Values estimated by a neural network for real and hypothetical materials (not simulated directly)

We ran ML-r2SCAN on LaPdGe$_{2}$ (Cmcm) and found that its phonon-limited resistivity at 300 K is 29.4 μΩ cm.